# Approximate values from a learned model for known or invented materials

ML-r2SCAN meta-GGA predicts that BiHo3Te6 (P21/m) (remark: without LO-TO splitting) has an ω_max(Γ) of 159 cm^-1.

ML-r²SCANh predicts that YBiCl6 (R3) (remark: without LO-TO splitting) has an ω_max(Γ) of 302 cm^-1.

ML-r²SCAN+rVV10 predicts that ordered Hg0.5Cd0.5O (P-4m2) (remark: without LO-TO splitting) has an ω_max(Γ) of 481 cm^-1.

ML-r2SCAN meta-GGA gives Ho(OH)2Cl (P21/m) (remark: without LO-TO splitting) an ω_max(Γ) of 3775 cm^-1.

ML-r²SCAN+U+rVV10 predicts that CoCr5O12 (R-3c) (remark: without LO-TO splitting) has an ω_max(Γ) of 747 cm^-1.

ML-r²SCAN+rVV10 predicts that Sc3In3Ag2S10 (P-42m) (remark: without LO-TO splitting) has an ω_max(Γ) of 385 cm^-1.

ML-r²SCAN+rVV10 gives ordered In0.5Ga0.5Se0.5S0.5 (P3m1) (remark: without LO-TO splitting) an ω_max(Γ) of 312 cm^-1.

ML-r²SCAN+rVV10 gives PbCrSe4 (P2/m) (remark: without LO-TO splitting) an ω_max(Γ) of 246 cm^-1.

ML-r2SCAN meta-GGA predicts that Al2GaSn9Pt3 (R-3) (remark: without LO-TO splitting) has an ω_max(Γ) of 256 cm^-1.

ML-r²SCAN+rVV10 predicts that Mg4ZrN4 (Cm) (remark: without LO-TO splitting) has an ω_max(Γ) of 731 cm^-1.

ML-r²SCANh predicts that CaAl2HfO6 (Pmn21) (remark: without LO-TO splitting) has an ω_max(Γ) of 806 cm^-1.

ML-r2SCAN meta-GGA gives BeCrSeN3O (Cc) (remark: without LO-TO splitting) an ω_max(Γ) of 1423 cm^-1.

ML-r2SCAN meta-GGA gives TiTa2O3 (Immm) (remark: without LO-TO splitting) an ω_max(Γ) of 589 cm^-1.

ML-r2SCAN meta-GGA gives Ba7Rh(SrTa3)6 (R-3) (remark: without LO-TO splitting) an ω_max(Γ) of 232 cm^-1.

ML-r2SCAN meta-GGA predicts that Cs2MgF4 (Pnma) (remark: without LO-TO splitting) has an ω_max(Γ) of 596 cm^-1.

ML-r2SCAN meta-GGA predicts that Lu5ZnAs3 (P63/mcm) (remark: without LO-TO splitting) has an ω_max(Γ) of 210 cm^-1.

ML-r2SCAN meta-GGA gives Ba3SmAl3H3Cl15 (P21) (remark: without LO-TO splitting) an ω_max(Γ) of 1497 cm^-1.

ML-r2SCAN meta-GGA gives Sr4MgCuW6O24 (P-1) (remark: without LO-TO splitting) an ω_max(Γ) of 939 cm^-1.

ML-r2SCAN meta-GGA gives Sc2Si2O7 (Fd-3m) (remark: without LO-TO splitting) an ω_max(Γ) of 870 cm^-1.

ML-HSE06 hybrid DFT gives BaCaNI (R3m) (remark: without LO-TO splitting) an ω_max(Γ) of 407 cm^-1.

ML-r2SCAN meta-GGA gives CdMg2O3 (R-3) (remark: without LO-TO splitting) an ω_max(Γ) of 563 cm^-1.

ML-r²SCAN+rVV10 predicts that SrCaLiBi2 (Cmc21) (remark: without LO-TO splitting) has an ω_max(Γ) of 305 cm^-1.

ML-r²SCANh predicts that Cs2TeO3 (P321) (remark: without LO-TO splitting) has an ω_max(Γ) of 778 cm^-1.

ML-r2SCAN meta-GGA gives CaZn2TeO6 (R3) (remark: without LO-TO splitting) an ω_max(Γ) of 710 cm^-1.

ML-r²SCAN+U predicts that HgAgNiF6 (P21/c) (remark: without LO-TO splitting) has an ω_max(Γ) of 479 cm^-1.

ML-r²SCANh gives CuBS2 (P-4m2) (remark: without LO-TO splitting) an ω_max(Γ) of 697 cm^-1.

ML-r²SCAN+rVV10 gives ZnGaAlSe4 (I-4) (remark: without LO-TO splitting) an ω_max(Γ) of 363 cm^-1.

ML-r2SCAN meta-GGA gives LaFe4P12 (Im-3) (remark: without LO-TO splitting) an ω_max(Γ) of 424 cm^-1.

ML-r²SCAN+rVV10 predicts that TeV2O8 (P-3m1) (remark: without LO-TO splitting) has an ω_max(Γ) of 1046 cm^-1.

ML-PBE0 gives ZnScAlO4 (Imma) (remark: without LO-TO splitting) an ω_max(Γ) of 709 cm^-1.

ML-r2SCAN meta-GGA predicts that Rb7AgSe4S4 (P422) (remark: without LO-TO splitting) has an ω_max(Γ) of 357 cm^-1.

ML-r2SCAN meta-GGA gives AgSnIrS4 (Imma) (remark: without LO-TO splitting) an ω_max(Γ) of 382 cm^-1.